Machine-learning estimates (not simulated directly):

With ML-r2SCAN+rVV10, we obtain for MnO(NO3)2 [Cmcm, orthorhombic] an estimated band gap of 0.9 eV.